Machine-learning estimates, not calculations

Q: What does ML-r²SCAN give for arsenic interstitial migration in cubic SiC (F-43m, #216) (3C, q = -1)?
A: The migration barrier is 1.74 eV.

Task: estimate the surrogate HSE result for the boron–niobium complex (B_Hf–Nb_Hf) in monoclinic HfO2.
Answer: binding energy (positive if they attract) (B_Hf(-1) + Nb_Hf(0) → B_Hf–Nb_Hf(-1)) 0.23 eV